# Values estimated by a neural network for known or invented materials

Within ML-r2SCAN, monoclinic HfZnSi2 (C2/m) is found to have an absorption of a small sphere in water (700 to 1350 nm) of 3.9 μm²/μm³. Within ML-r2SCAN, hexagonal LaIr2Ga9 (P6/mmm) is found to have a mean interband ε2 from 800 to 2500 nm of 27. Within ML-r2SCAN+U, orthorhombic LiZrVO4 (Imma) is found to have a log moment slope with log volume of 0.2. Within ML-r2SCAN, hexagonal SrScGa4 (P6/mmm) is found to have a daylight through a 10 nm film of 26 %.